Output of a DFT surrogate for materials that may not exist

trigonal CrO8P2Y (space group P-3m1) | ML-r2SCAN+U | bulk modulus 143 GPa
orthorhombic Al6BiGa4S2Sb7 (space group Pmm2) | ML-r2SCANh | static dielectric constant 12.5
C40 TaGe2 (10-11)/rhombohedral Ga7Te10 (01-12) | ML-r2SCAN+rVV10 with HSE06 band edges (remark: this method failed a lab check) | electron barrier 0.87 eV
Al (111) coating on β-YF3-structured YF3 (010) | ML-r2SCAN+rVV10 with HSE06 band edges | electron barrier 3.01 eV
hexagonal Be3Ge2K2Se8 (space group P6_3/m), neutral selenium vacancy, Se-rich regime | ML-r2SCAN+rVV10 | formation energy 1.52 eV
junction between SrHfO3 and AgTaO3, coherently strained to (001)-oriented BaSnO3 | an ML model of a dielectric-dependent hybrid with spin–orbit coupling (remark: this method failed a lab check) | hole barrier from the first layer into the second -0.96 eV
tetragonal Al6Co4Gd (space group I-42m), (001) surface plane | ML-r²SCAN | adsorption energy of H by r2SCAN -0.85 eV
monoclinic Nb2O11Sr5Zn (space group P2_1) | ML-r²SCAN | electronic permittivity 4.07
monoclinic Bi3SbTe6 (space group P2_1/m) | ML-r2SCAN+rVV10 | shear modulus 10.2 GPa
rhombohedral In3S4Ta2 (space group R-3m) | ML-r²SCAN | estimated band gap 0.00 eV
rhombohedral MnNaSb3Se5 (space group R-3m) | ML-r²SCAN (remark: without LO-TO splitting) | highest zone-center phonon 210 cm-1
CsHgSbTe3 (space group Cmc21), Cs on Hg's site | ML-r2SCAN+rVV10 with HSE06 band edges (remark: further charges may be stable) | transition level above valence band (+1/0) 0.23 eV
amorphous Ti63Nb30Fe7 oxide | ML-r2SCAN with HSE06's shift (remark: a learned potential made the glass; this method failed a lab check) | estimated Tauc gap 4.00 eV
NiAs2 on top of InP (001) | ML-r2SCAN with HSE06 band edges (remark: this method failed a lab check) | electron barrier 0.51 eV
a-SiO2/(Y,W)Ox/a-HfO2 (Y:W = 75:25 in the interlayer) | ML-r²SCAN (remark: a learned potential made the glass; this method failed a lab check; the HfO2 is largely crystalline) | threshold shift -0.298 V
cubic MnSi (manganese monosilicide) (space group P2_13), Mn–Si exchange defect, charge: 0 | ML-r²SCAN | energy to exchange two nearby atoms 2.73 eV
glassy La0.61Si0.34Al0.05O1.386N0.189 | ML-r²SCAN (remark: a learned potential made the glass) | formation energy -3.20 eV/atom
glassy Ge40Si17Se43 (at.%) | ML-r2SCAN+D3 (remark: a learned potential made the glass) | formation energy -0.10 eV/atom
glassy (HfO2)0.985(La2O3)0.015 | ML-r2SCAN with HSE06's shift (remark: a learned potential made the glass; this method failed a lab check) | estimated Tauc gap 5.47 eV
orthorhombic Al2O6Te (space group Pnma), (101) surface plane | ML-r²SCAN | ionization potential 7.82 eV
triclinic CrMo2O8Tl (space group P-1) | ML-r2SCAN+U and HSE06 | electronic permittivity 3.90
orthorhombic B15BeTi8 (space group Pmm2) | ML-r²SCAN | plasma frequency 4.05 eV
YH2 on top of AlSb (001) | ML-r2SCAN with HSE06 band edges (remark: this method failed a lab check) | electron barrier 0.63 eV
cubic LaRu2 (111)/tetragonal Ba2OTe (001), coincidence cell 2 | ML-r2SCAN+rVV10 with HSE06 band edges (remark: this method failed a lab check) | electron barrier 0.15 eV